Machine-learning estimates, not calculations

## P6_3/mmc Ta2AlC(0001)/P2_1/c Pd7Se2(10-1) stack
surrogate r2SCAN+rVV10 results
work of separation per unit area: 4.67 J m⁻²

## Ir(001) on LaB6(111) (calcium hexaboride structure)
surrogate r2SCAN+rVV10 results
remark: this method has passed no lab check, and failed one on pairs that react
interface separation energy: 3.62 J m⁻²

## P-62m Pd2Ge(11-21)/Fm-3m Cu(110) stack
surrogate r2SCAN+rVV10 results
work of separation per unit area: 2.8 J m⁻²

## I4/mcm Ta2Si(101)/Fm-3m Ni(111) stack
surrogate r2SCAN+rVV10 results
work of separation per unit area: 4.28 J m⁻²

## I4/mcm Zr2Si(211)/Fm-3m Au(110) stack
surrogate r2SCAN+rVV10 results
work of separation per unit area: 3.33 J m⁻²

## Cmcm Pd3Te2(010)/F-43m AlP(110) stack
surrogate r2SCAN+rVV10 results
remark: this method failed a lab check: work of separation
work of separation per unit area: 1.12 J m⁻²

## I4/mcm W5Si3(110)/Pnma Ni3B(010) stack
surrogate r2SCAN+rVV10 results
work of separation per unit area: 5.56 J m⁻²

## P4/mmm NbIr(110)/Fm-3m NiSi2(111) stack
surrogate r2SCAN+rVV10 results
work of separation per unit area: 3.78 J m⁻²